These calculated values have been blurred a little, so none is exact

With approximate DFT-HSE06, we obtain for La on Zr's site next to Sr on Hf's site in HfZrO4 (space group Pc) (an ordered alloy) (remark: the host may rearrange around La_Zr–Sr_Hf(+2); the host may rearrange around La_Zr–Sr_Hf(+1)) a transition level ε(+2/+1) measured from the VBM of 0.18 eV.
Calculations on Al on Ge's site next to Ga on Ge's site in diamond-cubic Ge (space group Fd-3m) with approximate DFT-HSE06 yield a binding energy Eb ((Al_Ge-Ga_Ge)⁻² from Al_Ge⁻¹ + Ga_Ge⁻¹, > 0 is attractive) of -0.61 eV.
Calculations on Hᵢ-S_O in ZnO with approximate DFT-HSE06 yield a binding energy Eb (neutral defects, > 0 is attractive) of -0.13 eV.
Calculations on Fᵢ-N_O in bixbyite In₂O₃ with approximate DFT-HSE06 (remark: N_O–F_i can rearrange into a lower defect; F_i can rearrange into a lower defect) yield a binding energy Eb ((N_O-Fᵢ)⁻² from N_O⁻¹ + Fᵢ⁻¹, > 0 is attractive) of -0.66 eV.
With approximate DFT-HSE06, we obtain for V_O-Ti_Zr in monoclinic ZrO₂ (space group P2₁/c) a binding energy Eb ((Ti_Zr-V_O)⁺³ from Ti_Zr⁺¹ + V_O⁺², > 0 is attractive) of 0.64 eV.
With approximate DFT-r2SCAN, we obtain for Br migration by the interstitial mechanism in Si3N4 (space group P63/m) (β-phase, charge -1) an E_mig along [0 0 1] of 0.4 eV.
Calculations on P_N-Cd_Ga in GaN with approximate DFT-HSE06 (remark: Cd_Ga–P_N can rearrange into a lower defect) yield a binding energy Eb (neutral defects, > 0 is attractive) of 0.71 eV.
With approximate DFT-HSE06, we obtain for Coᵢ-C_Si in Si a transition level ε(+1/0) measured down from the CBM of 0.49 eV.
With approximate DFT-HSE06, we obtain for Oᵢ-Oᵢ in hexagonal La₂O₃ (space group P-3m1) a binding energy Eb ((Oᵢ-Oᵢ)⁰ from Oᵢ⁰ + Oᵢ⁰, > 0 is attractive) of -0.75 eV.
With approximate DFT-HSE06, we obtain for C on S's site next to O on S's site in 2H-MoS2 (space group P63/mmc) (remark: C_S–O_S(0) has its parts in two layers; C_S–O_S(-1) has its parts in two layers) a transition level ε(0/−1) measured down from the CBM of 1.45 eV.
Calculations on Cuᵢ-Al_Si in alpha-quartz SiO₂ with approximate DFT-HSE06 (remark: the host may rearrange around Al_Si–Cu_i(-2); the host may rearrange around Cu_i(-1)) yield a binding energy Eb ((Al_Si-Cuᵢ)⁻² from Al_Si⁻¹ + Cuᵢ⁻¹, > 0 is attractive) of -0.23 eV.
With approximate DFT-HSE06, we obtain for V_S-O_S in tungstenite (WS₂) (space group P6₃/mmc) a binding energy Eb ((O_S-V_S)⁻¹ from O_S⁰ + V_S⁻¹, > 0 is attractive) of 0.05 eV.
With approximate DFT-HSE06, we obtain for Hᵢ-V_Te in ZnTe (remark: v_Te–H_i can rearrange into a lower defect; v_Te can rearrange into a lower defect) a binding energy Eb ((V_Te-Hᵢ)⁺¹ from V_Te⁰ + Hᵢ⁺¹, > 0 is attractive) of 2 eV.
Calculations on diffusion of copper-site tungsten via copper vacancies in Cu with approximate DFT-r2SCAN yield an E_mig for 3D diffusion of 1.52 eV.
With approximate DFT-HSE06, we obtain for V_Si-N_C in 4H-SiC (space group P6₃mc) (remark: N_C–v_Si can rearrange into a lower defect; v_Si can rearrange into a lower defect) a binding energy Eb ((N_C-V_Si)⁺¹ from N_C⁺¹ + V_Si⁰, > 0 is attractive) of 0.72 eV.
Calculations on diffusion of interstitial manganese in θ-Al₂O₃ (space group C2/m) (net charge 0, unpaired electrons: 3) with approximate DFT-r2SCAN yield an E_mig along [0 1 0] of 0.13 eV.
With approximate DFT-r2SCAN, we obtain for Ta migration by the vacancy mechanism in Al (space group Fm-3m) (fcc, on Al's site, paired with a vacancy of Al) an E_mig for 3D diffusion of 2.08 eV.
Calculations on diffusion of interstitial iron in β-Ga₂O₃ (space group C2/m) (doubly positive, unpaired electrons: 4) with approximate DFT-HSE06 yield an E_mig along [0 1 0] of 0.32 eV.
Calculations on S migration by the interstitial mechanism in HfO2 (space group P21/c) (monoclinic, charge +2) with approximate DFT-r2SCAN yield a ΔEm for migration in the (1 0 0) plane of 2.57 eV.
With approximate DFT-r2SCAN, we obtain for diffusion of interstitial chromium in fluorite-type CaF₂ (space group Fm-3m) (singly positive, unpaired electrons: 5) (remark: r2SCAN's barrier changed by -0.31 eV from the smaller supercell to the larger, so it may not be converged in the cell's size) an E_mig for 3D diffusion of 1.54 eV.
With approximate DFT-HSE06, we obtain for Sc_Al-Ge_Al in AlN a transition level ε(+1/−1) measured from the VBM of 4.31 eV.
With approximate DFT-HSE06, we obtain for V_Ga-Hf_In in InGaZnO₄ (space group P2/m) (ordered alloy phase) (remark: Hf_In–v_Ga(+3) can rearrange into a lower defect; the host may rearrange around Hf_In–v_Ga(+3); Hf_In–v_Ga can rearrange into a lower defect; the host may rearrange around v_Ga(0); v_Ga can rearrange into a lower defect) a binding energy Eb (Fermi level at the valence band maximum, > 0 is attractive) of 1 eV.
Calculations on diffusion of interstitial silicon in orthorhombic YF₃ (space group Pnma) (net charge +4) with approximate DFT-HSE06 (remark: 1 of the search's elastic bands or relaxations gave no result, which could hide a lower path) yield an E_mig along [0 1 0] of 2.37 eV.
Calculations on Sn_C-N_C in C (space group Fd-3m) with approximate DFT-HSE06 yield a binding energy Eb ((N_C-Sn_C)⁺¹ from N_C⁺¹ + Sn_C⁰, > 0 is attractive) of 2.15 eV.
Calculations on P on Ge's site next to interstitial H in α-quartz GeO2 (space group P3121) with approximate DFT-HSE06 (remark: the host may rearrange around P_Ge–H_i(0)) yield a transition level ε(+2/0) measured from the VBM of 3.84 eV.
Calculations on Hᵢ-N_O in cubic Y₂O₃ with approximate DFT-HSE06 yield a binding energy Eb ((N_O-Hᵢ)⁺³ from N_O⁺² + Hᵢ⁺¹, > 0 is attractive) of -0.33 eV.
Calculations on diffusion of yttrium-site titanium via yttrium vacancies in rhombohedral YOF (space group R-3m) (doubly negative) with approximate DFT-r2SCAN (remark: In r2SCAN the search met a form with two or more host atoms on other elements' sites, 2.3 eV under the path's top; The lowest form's or the saddle's largest moves, in the smaller cell and then in HSE06, add up to over 0.8 Å, so HSE06's value is less sure) yield a ΔEm for migration in the (0 0 1) plane of 3.54 eV.
With approximate DFT-HSE06, we obtain for Sb_Si-P_Ge in zinc-blende Si₀.₅Ge₀.₅ (space group F-43m) (ordered alloy phase) (remark: P_Ge–Sb_Si(+2) can rearrange into a lower defect) a binding energy Eb ((P_Ge-Sb_Si)⁺² from P_Ge⁺¹ + Sb_Si⁺¹, > 0 is attractive) of -0.3 eV.
With approximate DFT-HSE06, we obtain for N_Se-N_Se in ZnSe a binding energy Eb ((N_Se-N_Se)⁺³ from N_Se⁻¹ + N_Se⁻¹ + 5 h⁺, > 0 is attractive) of 3.31 eV.
With approximate DFT-HSE06, we obtain for Ta on Sn's site next to a vacancy of Sn in rutile SnO2 (space group P42/mnm) (remark: Ta_Sn–v_Sn(+2) can rearrange into a lower defect; the host may rearrange around Ta_Sn–v_Sn(+2); a lower state of Ta_Sn–v_Sn(+2) may be missing; Ta_Sn–v_Sn can rearrange into a lower defect; v_Sn(0) can rearrange into a lower defect; the host may rearrange around v_Sn(0); v_Sn can rearrange into a lower defect) a binding energy Eb ((Ta_Sn-V_Sn)⁺² from Ta_Sn⁺¹ + V_Sn⁰ + h⁺, > 0 is attractive) of 2.83 eV.
Calculations on V_Mg-N_O in MgO with approximate DFT-HSE06 (remark: N_O–v_Mg can rearrange into a lower defect) yield a transition level ε(+1/−1) measured from the VBM of 1.95 eV.
Calculations on diffusion of nickel-site zinc via nickel vacancies in fluorite-type NiSi₂ (space group Fm-3m) with approximate DFT-r2SCAN (remark: In r2SCAN the search met a form with two or more host atoms on other elements' sites, 3.2 eV under the path's top) yield an E_mig for 3D diffusion of 3.54 eV.